Estimated by a model fitted to DFT

## m-HfO2, B on the Hf site next to a Hf vacancy
surrogate HSE06 results
remark: shallow levels aren't counted
transition level above valence band (0/-1): 1.29 eV

## 4H-SiC (space group P63mc), Sn substituting for C and Ru on the C sublattice side by side
surrogate HSE06 results
remark: shallow levels aren't counted
ε(+4/+3) − E_V: 0.39 eV

## alpha-Al2O3 (space group R-3c), As on Al's site next to interstitial Cu
ML-estimated HSE06 results
remark: shallow levels aren't counted
transition level above valence band (+3/+2): 3.17 eV